| formula | space group | case | theory | result |
|---|---|---|---|---|
| Li3LaSe3 | R-3 | (10-14) surface | an ML model of the study of adsorption in HSE06 (starting from r²SCAN+rVV10's structures) | adsorption energy E_ads of S at the HSE06 level 0.41 eV |
| Sm2Co2Ga | P4/mbm | (201) face | ML-RPBE | RPBE adsorption energy of H -0.62 eV |